Q: What does ML-r²SCAN give for the (102) surface of Mg2As3P [P21]?
A: The surface energy is 0.60 J/m2.